Machine-learning estimates, not calculations

1. Ca (111) on top of B13C2 (01-12): surrogate r2SCAN+rVV10 work of separation W_sep 3.02 J m-2
2. Pm-3m RuAl(100) on P63/mcm Y5Ge3(10-10): surrogate r2SCAN+rVV10 work of separation W_sep 4.42 J m-2
3. interface between NiAl (110) and LiF (001) (rock salt structure): surrogate r2SCAN+rVV10 (remark: this method failed a lab check: a work of adhesion's change between two substrates) work of separation W_sep 0.37 J m-2
4. P4/mmm MnPd(001) on I41/amd YSi2(001): surrogate r2SCAN+rVV10 work of separation W_sep 4.24 J m-2
5. Cd (10-11) on top of HgIn (10-14): surrogate r2SCAN+rVV10 work of separation W_sep 1.18 J m-2
6. ZrIr3 (100) on top of HfRu (111): surrogate r2SCAN+rVV10 work of separation W_sep 5 J m-2
7. Sr3Ti2O7 (001) on top of cubic CsPbBr3 (100): surrogate r2SCAN+rVV10 work of separation W_sep 0.67 J m-2
8. P63/mmc Co(0001) on Pnnm InS(010): surrogate r2SCAN+rVV10 (remark: this method failed a lab check: work of separation) work of separation W_sep 2.51 J m-2